Task: estimate the ML-r2SCAN meta-GGA result for barium yttrium niobate (space group P2$_1$/c).
Answer: polaronic binding energy of a conduction electron 191 meV

Task: estimate the ML-r2SCAN meta-GGA result for UCo$_4$B (space group P6/mmm).
Answer: width of the hyperbolic region 0.00 eV